Rough figures, taken from calculations and perturbed at random

Compound & Space group & Case & Functional & Remark & Result \\
\hline
SiO2 & P3221 & C migration by the interstitial mechanism, α-quartz, charge 0 & approximate r2SCAN & The r2SCAN search in 72 sites also met a path whose top is at only about 2.5 eV; The lowest form's or the saddle's largest moves, in the smaller cell and then in HSE06, add up to over 0.8 Å, so HSE06's value is less sure & barrier to long-range migration in three dimensions 3.92 eV \\
wurtzite zinc oxide & P6$_{3}$mc & Ta$_\text{i}$ migration, q = +3 & approximate r2SCAN & In r2SCAN a form with the displaced host atom further from the guest, or the host further rearranged, lies up to 0.6 eV below the lowest compact form; In r2SCAN, at the highest saddle, a mostly filled level lies 0.18 eV above the host's conduction edge, so with that method's gap the defect may not hold this charge there & E$_{m}$ in the (0 0 1) plane 1.77 eV \\